ML-r²SCAN and HSE06 gives Ba3TbRu2O9 (space group P63/mmc, #194) a static dielectric constant κ of 24.9.

ML-r²SCAN+U and HSE06 predicts that YMg30CoO32 (space group P4/mmm, #123) has a static dielectric constant κ of 10.5.

ML-r2SCAN meta-GGA predicts that ZnFe2SeS3 (space group P1, #1) has a static dielectric constant κ of 11.4.

ML-r²SCAN+rVV10 and HSE06 gives Li2CdSiSe4 (space group I-42m) a static dielectric constant κ of 7.8.

ML-r²SCAN and r²SCAN+rVV10 predicts that Ir3AsSe7 (space group R3, #146) has a static dielectric constant κ of 19.7.

ML-PBEsol+U predicts that NiCr2O4 (space group P-1, #2) has a static dielectric constant κ of 11.5.

ML-r2SCAN meta-GGA predicts that Sc2GaN3 (space group Imm2) has a static dielectric constant κ of 19.8.

ML-r2SCAN meta-GGA gives Na3NbO4 (space group P2/c, #13) a static dielectric constant κ of 12.7.